Estimates, from a fitted model

Table. ML-estimated lattice thermal conductivity [W/(m K)].
Cr4GeSe3 is 2.91
Ti0.86Pt0.04Co0.96Sb is 8.0
As2CaTe is 1.47
cubic InP0.21Sb0.79 (F-43m, cubic) is 6.0
VTe3Sn is 1.32
BiAgO2 is 3.16
TiSnRu2 is 8.2
In3Tm9Ce2S22 is 1.72
CuSb6Pd is 1.63
Gd5Tb3S12 is 2.22
CrGaTe2 is 2.57
Te4Ge2HgCu2S2 is 0.75
MgTiGe2Sb2 is 3.46
Na4GeSe4 is 0.65
BaKP is 1.23
cubic Ca0.98Fe4Sb12.03As0.05 (Im-3, cubic) is 1.59
Sr14V3Bi12 (R3) is 0.90
CaGe3Au4 is 1.14
BiNiZr is 4.40
KScTe2 is 2.30
GaNa3As2 is 1.12
AlCa3Sb3 is 1.44
cubic TiTeS (F-43m, cubic) is 3.93
CeSi0.45B0.55Pt3 is 3.53